Formula	Method	n-type barrier height [eV]
Hf(0001) on SnO2-ended BaSnO3(001) (cubic perovskite structure)	ML-r²SCAN+rVV10 with HSE06 band edges	-0.7
V(110)/SnO2(110) (rutile structure)	ML-r²SCAN+rVV10 with HSE06 band edges	-0.5
Cu(111)/SiO2(001) (α-cristobalite structure)	ML-r²SCAN+rVV10 with HSE06 band edges	3.4
Pt(111)/LaPO4(010) (monazite structure)	ML-r²SCAN+rVV10 with HSE06 band edges	4.6
Nb(110)/PbF2(111) (fluorite structure)	ML-r²SCAN+rVV10 with HSE06 band edges	2.2
Ga(010)/SnO2(110) (rutile structure)	ML-r²SCAN+rVV10 with HSE06 band edges	-0.4
Co(0001)/Al-terminated LiAlO2(101) (γ-LiAlO2 structure)	ML-r²SCAN+rVV10 with HSE06 band edges	3.2
Ag(111)/SrMoO4(001) (scheelite structure)	ML-r²SCAN+rVV10 with HSE06 band edges	0.9
Os(0001)/SnO2-terminated BaSnO3(001) (cubic perovskite structure)	ML-r²SCAN+rVV10 with HSE06 band edges	0.0
Fe(110)/Si3N4(0001) (β-silicon nitride structure)	ML-r²SCAN+rVV10 with HSE06 band edges	3.6
Rh(111)/Ti-terminated CaTiO3(010) (orthorhombic perovskite structure)	ML-r²SCAN+rVV10 with HSE06 band edges	0.8
Os(0001)/LaPO4(010) (monazite structure)	ML-r²SCAN+rVV10 with HSE06 band edges	3.8
Nb(110)/Li2O(110) (antifluorite structure)	ML-r²SCAN+rVV10 with HSE06 band edges	2.6
Sb(0001) on BaO-ended BaSnO3(001) (cubic perovskite structure)	ML-r²SCAN+rVV10 with HSE06 band edges	0.6
RuAl(110) on SnO2-ended BaSnO3(001) (cubic perovskite structure)	ML-r²SCAN+rVV10 with HSE06 band edges	-0.3
Cd(0001)/SrMoO4(112) (scheelite structure)	ML-r²SCAN+rVV10 with HSE06 band edges	0.9
La(001)/GeO2(110) (rutile structure)	ML-r²SCAN+rVV10 with HSE06 band edges	0.2
CuZn(110) on BaF2(110) (fluorite structure)	ML-r²SCAN+rVV10 with HSE06 band edges	3.7
Au(111)/NaF(110) (rock salt structure)	ML-r²SCAN+rVV10 with HSE06 band edges	4.6
RuAl(110)/KCl(001) (rock salt structure)	ML-r²SCAN+rVV10 with HSE06 band edges	2.6
Ir(001)/YAlO3(100) (orthorhombic perovskite structure)	ML-r²SCAN+rVV10 with HSE06 band edges	3.8
Sb(0001) on CaMoO4(001) (scheelite structure)	ML-r²SCAN+rVV10 with HSE06 band edges	0.8
CoAl(110)/KCl(001) (rock salt structure)	ML-r²SCAN+rVV10 with HSE06 band edges	3.1
CuAu(101)/MgCO3(10−14) (calcite structure)	ML-r²SCAN+rVV10 with HSE06 band edges	3.1
TiN(001)/KCl(110) (rock salt structure)	ML-r²SCAN+rVV10 with HSE06 band edges	1.6
Zn(0001)/MgO(110) (rock salt structure)	ML-r²SCAN+rVV10 with HSE06 band edges	2.8
Cd(0001)/Bi2O3(010) (bismite structure)	ML-r²SCAN+rVV10 with HSE06 band edges	1.0
Na(110)/Li2O(111) (antifluorite structure)	ML-r²SCAN+rVV10 with HSE06 band edges	3.8
Ca(111)/YF3(010) (β-YF3 structure)	ML-r²SCAN+rVV10 with HSE06 band edges	2.3
Ni(111) on CuAlO2(01−12) (delafossite structure)	ML-r²SCAN+rVV10 with HSE06 band edges	1.8
Cu(001)/BaF2(110) (fluorite structure)	ML-r²SCAN+rVV10 with HSE06 band edges	3.7
Rh(001)/KCl(110) (rock salt structure)	ML-r²SCAN+rVV10 with HSE06 band edges	2.6